Estimates, from a fitted model

For each compound: ML-estimated band gap energy [electron volts]; ML-estimated bulk modulus K [gigapascals]; ML-estimated optical dielectric constant; ML-estimated heat of formation [eV/atom]
K0.98Cs0.02SbS2, 1.85, 17.6, 5.6, -0.80
YS0.042O0.658H1.6, 2.82, 87, 4.94, -1.78
Ga₄HgAs₄S, 1.12, 71, 10.6, -0.40
potassium tantalum silver selenide (K₃Ta₂AgSe₁₁), 1.59, 18.6, 5.8, -0.79
silver aluminum gallium oxide (AgAl₀.₁₇Ga₀.₈₃O₂), 2.59, 164, 5.1, -1.58
NaPHgSe₄, 2.33, 23.8, 6.1, -0.48
lanthanum holmium sulfide (LaHoS₃), 2.21, 77, 6.8, -2.40
Sb2ZnS4, 1.79, 25.3, 8.5, -0.46
CdAgS₃O, 2.26, 37.0, 5.7, -0.46
BaZrS₁.₃₃Se₁.₆₇, 1.47, 65, 8.3, -2.00
cubic B₀.₁₆Ga₀.₈₄As (F4̄3m, cubic), 1.44, 83, 11.0, -0.33
mercury zinc telluride (Hg₀.₉₆Zn₀.₀₄Te), 0.13, 43.3, 13.4, -0.17
orthorhombic yttrium zirconium sulfide (Y₂ZrS₅) (Pnma, orthorhombic), 1.82, 86, 8.2, -2.16
I-4 YMgInTe4, 1.21, 29.9, 7.7, -0.98
Hg3In2(OF4)2, 3.66, 83, 2.97, -1.86
lead palladium oxide (PbPd₃O₄), 0.47, 154, 11.4, -0.75
Sr₃CaHgMoO₈, 2.95, 96, 4.01, -2.61
La3Mn2Se3S9Cl7, 2.30, 31.5, 4.89, -1.39
BaIn₂(V₂O₇)₂, 2.46, 55, 3.70, -2.42
ZnIn₂Se₀.₂₄Te₃.₇₆, 1.44, 31.6, 8.3, -0.48
P213 Li7PS6, 3.54, 35.0, 3.95, -1.28
CeFe₄P₁₁.₈N₀.₂, 0.13, 147, 21.8, -0.64
AsLiS4Zn, 2.60, 30.3, 4.98, -0.69
YbFe3S6, 0.37, 57, 11.1, -0.91
lanthanum copper tin selenide (La₃CuSnSe₇), 1.76, 53, 7.1, -1.59
Cu₀.₅₅Ag₀.₃₆Tl₀.₀₄InTe₂, 0.91, 38.8, 9.4, -0.31
cubic Rb₁.₈₆Cs₀.₁₄TeBr₆ (Fm3̄m, cubic), 2.05, 14.7, 4.38, -1.17
SiSbS₃, 1.93, 23.6, 7.6, -0.55
Te₀.₉Nb₀.₁Mo₂S₃, 1.41, 55, 13.8, -0.81
Si₃H₇.₉₅F₀.₀₅, 6.40, 6.9, 3.22, 0.05
potassium neodymium hafnium telluride (K₂Nd₆Hf₃Te₁₆), 0.65, 38.9, 9.9, -1.42
Cu₁.₇₅Tl₀.₂₅ZnSnSe₄, 1.04, 55, 9.0, -0.48